{"formula": "orthorhombic BaO6Pa2", "sg": "Immm", "xc": "ML-r²SCAN", "E_f [eV per atom]": -3.79}
{"formula": "orthorhombic CoCu5Ho18Ni2Ru10", "sg": "Pmm2", "xc": "ML-r²SCAN", "remark": "4f levels left out", "estimated bandgap [eV]": 0.00}